Predictions of a model fitted to DFT (not calculations).

Sr17Nb2V2N20 [P-1]
functional: ML-r²SCAN
effective hole mass for density of states calculations: 6.4 m0

C16H22O14P4Nd2 [P-1]
functional: ML-r²SCAN+rVV10
effective hole mass for density of states calculations: 5.3 m0

K4Na2Tl2Cr3AgF18 [P-1]
functional: ML-r²SCAN+U
effective hole mass for density of states calculations: 14.0 m0

K5Gd7Cu6Te2S14 [Cmcm]
functional: ML-r²SCAN
effective hole mass for density of states calculations: 1.65 m0

Nb3SI6Cl [P3m1]
functional: ML-r²SCAN+rVV10
effective hole mass for density of states calculations: 9.1 m0

K2Pr6HgBi9Au6 [P-1]
functional: ML-r²SCAN+rVV10
effective hole mass for density of states calculations: 1.85 m0

C30H24FeN4O8 [P-1]
functional: ML-r²SCAN+rVV10
effective hole mass for density of states calculations: 13.4 m0

Cs2NaMnS4 [Fddd]
functional: ML-r²SCAN+rVV10
effective hole mass for density of states calculations: 4.1 m0